Values estimated by a neural network for real and hypothetical materials (not simulated directly).

## Yb8MnGe3N8O8 [Fmmm]
ML-r²SCAN results
vibrational contribution to the free energy at 100 K: 60 meV per atom

## CBr3Cl3Se [P21/c]
ML-r²SCAN+rVV10 results
pressure coefficient of the band gap dE_g/dP: -60 meV/GPa

## Ba3AcPO10 [R-3]
ML-r²SCAN results
vibrational contribution to the free energy at 600 K: -78 meV per atom

## Cu16NbSi15O48 [P1]
ML-r²SCAN results
volume per atom: 12 Å³ per atom